Estimated by a model fitted to DFT

{"formula": "Ag(111) (Fm3̄m) on a Co(101̄0) (P6₃/mmc) substrate", "xc": "ML-r2SCAN+rVV10", "work of separation (WoS) [J m-2]": 2.74}
{"formula": "NiAs(101̄1) (P6₃/mmc) on a Mo₃Si(111) (Pm3̄n) substrate", "xc": "ML-r2SCAN+rVV10", "work of separation (WoS) [J m-2]": 3.88}
{"formula": "Fm-3m Au(110) on Fddd Sc2Te3(001)", "xc": "ML-r2SCAN+rVV10", "remark": "this method failed a lab check: work of separation", "work of separation (WoS) [J m-2]": 1.24}
{"formula": "Fm-3m NaBr(100) on P-421m BaTe3(001)", "xc": "ML-r2SCAN+rVV10", "work of separation (WoS) [J m-2]": 0.17}
{"formula": "Be(0001)/bixbyite-type In₂O₃(110) interface", "xc": "ML-r2SCAN+rVV10", "remark": "this method failed a lab check: a work of adhesion's change between two substrates", "interfacial cleavage energy [J m-2]": 2.56}
{"formula": "Bi₂Ru₂O₇(110) (Fd3̄m) on a Sr₃GeO(100) (Pnma) substrate", "xc": "ML-r2SCAN+rVV10", "remark": "this method failed a lab check: work of separation", "work of separation (WoS) [J m-2]": 2.14}
{"formula": "P6/mmm MgB2(10-11) on P21/m NbSe3(001)", "xc": "ML-r2SCAN+rVV10", "work of separation (WoS) [J m-2]": 1.23}
{"formula": "P42/mnm MoO2(100) on P-62m Pd2Si(0001)", "xc": "ML-r2SCAN+rVV10", "work of separation (WoS) [J m-2]": 1.37}
{"formula": "Ag₂O(100) (Pn3̄m) on a Ca₂Ge(100) (Pnma) substrate", "xc": "ML-r2SCAN+rVV10", "work of separation (WoS) [J m-2]": 2.91}
{"formula": "HfTe₂(0001) (P3̄m1) on a Co₂AlSi₂(0001) (P3̄m1) substrate", "xc": "ML-r2SCAN+rVV10", "work of separation (WoS) [J m-2]": 0.48}
{"formula": "Ti₂InN(0001) (P6₃/mmc) on a Sr₂PdO₃(001) (Immm) substrate", "xc": "ML-r2SCAN+rVV10", "remark": "this method failed a lab check: work of separation", "work of separation (WoS) [J m-2]": 3.37}
{"formula": "Ta₂Se₃(101̄) (P2₁/m) on a CuGaSe₂(101) (I4̄2d) substrate", "xc": "ML-r2SCAN+rVV10", "remark": "this method failed a lab check: work of separation", "work of separation (WoS) [J m-2]": 0.34}
{"formula": "Be(0001) (P6₃/mmc) on a ScPd₃(100) (Pm3̄m) substrate", "xc": "ML-r2SCAN+rVV10", "work of separation (WoS) [J m-2]": 3.89}
{"formula": "FeRh(100) (Pm3̄m) on a Xe(110) (Fm3̄m) substrate", "xc": "ML-r2SCAN+rVV10", "remark": "this method failed a lab check: work of separation", "work of separation (WoS) [J m-2]": 0.27}
{"formula": "P63/mmc Nb4AlC3(0001) on F-43m CdTe(111)B", "xc": "ML-r2SCAN+rVV10", "remark": "this method failed a lab check: work of separation", "work of separation (WoS) [J m-2]": 2.59}
{"formula": "HfS₂(0001) (P3̄m1) on a NaI(110) (Fm3̄m) substrate", "xc": "ML-r2SCAN+rVV10", "work of separation (WoS) [J m-2]": 0.2}
{"formula": "R-3m As(0001) on Fdd2 Au2O3(010)", "xc": "ML-r2SCAN+rVV10", "remark": "this method failed a lab check: work of separation", "work of separation (WoS) [J m-2]": 1.42}
{"formula": "TiN(001)/PbWO₄(001) interface", "xc": "ML-r2SCAN+rVV10", "remark": "this method failed a lab check: a work of adhesion's change between two substrates", "interfacial cleavage energy [J m-2]": 1.22}
{"formula": "P63/mmc MoS2(0001) on I41/a BaMoO4(101)", "xc": "ML-r2SCAN+rVV10", "work of separation (WoS) [J m-2]": 0.32}
{"formula": "AgMg(110)/MgTiO₃(101̄4) interface", "xc": "ML-r2SCAN+rVV10", "remark": "this method failed a lab check: a work of adhesion's change between two substrates", "interfacial cleavage energy [J m-2]": 0.82}
{"formula": "SrTe(100) (Fm3̄m) on a HgF₂(111) (Fm3̄m) substrate", "xc": "ML-r2SCAN+rVV10", "work of separation (WoS) [J m-2]": 1.38}
{"formula": "SnF₃(100) (Fm3̄m) on a LiF(100) (Fm3̄m) substrate", "xc": "ML-r2SCAN+rVV10", "work of separation (WoS) [J m-2]": 0.24}
{"formula": "AuSn(0001) (P6₃/mmc) on a RbLaS₂(0001) (R3̄m) substrate", "xc": "ML-r2SCAN+rVV10", "remark": "this method failed a lab check: work of separation", "work of separation (WoS) [J m-2]": 0.87}
{"formula": "CrB₄(001) (Pnnm) on a Pt(111) (Fm3̄m) substrate", "xc": "ML-r2SCAN+rVV10", "work of separation (WoS) [J m-2]": 4.61}